# Predictions of a model fitted to DFT for materials that may not exist (not first-principles results)

EuCa2I6 (C2/m) | ML-r2SCAN with spin–orbit coupling | valence-band spin-splitting strength αv: 0.0000 eV Å